Surrogate-model predictions

HfO2, Ru interstitial carrying total charge +1, polar orthorhombic by surrogate r2SCAN -> hopping barrier for long-range diffusion 2.56 eV